crystal; space group; method; predicted band-gap energy [eV]
B5H9; I4mm; ML-r2SCAN+rVV10; 5.91
YCo2Al2; Pmmn; ML-DFT-PBEsol; 0.00
Pt7Y4Si6; C2/m, no. 12; ML-DFT-r2SCAN; 0.00
VCu4Pd3F16; R-3m; ML-r2SCAN+U; 0.00
AmCs3F7; Cm, no. 8; ML-r2SCAN+U; 1.53
Zn5Au2Sr2; P-31m, no. 162; ML-DFT-r2SCAN; 0.00
In3AgCa2; Cm, no. 8; ML-r2SCAN+rVV10; 0.00
Cu4Sr5O9; Pm-3n, no. 223; ML-r2SCAN+U; 1.00